# Machine-learning estimates for materials that may not exist

Crystal, Space group, Method, Remark, Result
NiPt5P, P4/mmm, ML-r2SCAN meta-GGA, -, enthalpy of formation -0.3 eV per atom
"amorphous SiCaZrOxNy (Si:Ca:Zr = 59:34:7, O:N = 63:37)", -, ML-r²SCAN+rVV10, a learned potential made the glass, Young's modulus 106 GPa
TiAgIn, F-43m, ML-r2SCAN meta-GGA, -, bulk modulus K 93 GPa
amorphous Hf0.48Zr0.31La0.12Y0.09O1.895, -, ML-r²SCAN with HSE06's shift, a learned potential made the glass; this method failed a lab check, predicted Tauc band gap 5.3 eV